Estimated by a model fitted to DFT

crystal & symmetry & case & functional & remark & transition level above valence band (+5/+4) [eV] \\
\hline
monoclinic HfO2 & P21/c & Fe_i defect as a nearest neighbour of a single O vacancy & ML-HSE06 & shallow levels aren't counted & 1.16 \\